Crystal & Space group & Case & Functional & Remark & Result \\
\hline
monoclinic Ac6Se7Si6Te14 & P2_1/c & (100) face & ML-r2SCAN & - & surface energy 0.29 J/m² \\
Ba4MgAu & P21/m & - & ML-r2SCAN & - & resistivity at 300 K 140 μΩ cm \\
monoclinic GaMo4N2Pt & P2/m & (001) face & ML-r2SCAN & - & adsorption energy of H by r2SCAN -0.24 eV \\
orthorhombic CuGe4Li7S12 & Pmma & - & ML-r2SCAN & - & electronic permittivity 4.71 \\
interface of β-AlInxGa1−xO3 (x = 0.25) with β-(AlxGa1−x)2O3 (x = 0.75), strained to β-Al0.75Ga1.25O3 (010) & - & - & an ML model of a dielectric-dependent hybrid+SOC & this method failed a lab check & electron barrier from the first layer into the second 0.95 eV \\
orthorhombic AlNO2Zn2 & Cmc2_1 & C replacing Al & ML-HSE06 & further charges may be stable & transition level above valence band (+1/0) 3.12 eV \\
interface of ZnO with Mg0.1875Cd0.0625Zn0.75O, strained to Cd0.125Zn0.875O (0001) & - & - & ML-HSE06+SOC & this method failed a lab check & electron barrier from the first layer into the second 0.09 eV \\
monoclinic Ac6CuNi2O12 & C2/m & - & ML-r2SCAN & - & static dielectric constant 27.4 \\
orthorhombic H12C9NO3 & I222 & - & ML-r2SCAN & - & formation energy -0.30 eV per atom \\
La2NiOsO6 & Pbam & - & ML-HSE06 & - & estimated band gap 1.57 eV \\
Cs2RbMg3H9 & R-3m & - & ML-r2SCAN & - & hole mass 1.21 m_e \\
trigonal CuTe2Y & P3m1 & Sb replacing Te & ML-HSE06 & further charges may be stable & transition level above valence band (+1/0) 0.01 eV \\
Cu3Au(111) on MoSi2(101) (molybdenum disilicide structure) & - & - & ML-r²SCAN+rVV10 & this method failed a lab check & work of separation 3.10 J/m² \\
Mg2Al2Te5 & P-3m1 & (0001) surface & ML-RPBE & - & adsorption energy of CO by RPBE -0.02 eV \\
Y12InAl7 & I4/mcm & - & ML-r2SCAN & - & estimated band gap 0.00 eV \\
Au3Ga8 & Cmmm & - & ML-r2SCAN & - & formation energy -0.11 eV per atom \\
amorphous In56Co24Zn20 oxide & - & - & ML-r²SCAN+rVV10 & a learned potential made the glass & formation energy -1.74 eV/atom \\
BaCaSe2 & P4/nmm & (103) surface & ML-r²SCAN+rVV10 & - & ionization potential 4.52 eV \\
amorphous Zn51Ti30Te19 oxide & - & - & ML-r2SCAN & a learned potential made the glass & static dielectric constant 19.2 \\
Ge (111) covered by CuAl2 & - & - & ML-r²SCAN with HSE06 band edges & this method failed a lab check & electron barrier 0.63 eV \\
TeO3 (0001) (R-3c)/YPO4 (110) (I4_1/amd) heterostructure, fit 2 & - & - & ML-r²SCAN+rVV10 with HSE06 band edges & - & valence offset (film less substrate) -0.34 eV \\
Fm-3m NaCl(100) on R-3m Ba3Nb2O8(0001) & - & - & ML-r²SCAN+rVV10 & this method failed a lab check & work of separation 0.41 J/m² \\
orthorhombic Li3O4Sb & Pmn2_1 & (010) face & ML-r2SCAN & - & surface energy 0.55 J/m² \\
AlAs (110) covered by Nb3Te & - & - & ML-r2SCAN & - & interface energy 0.84 J/m² \\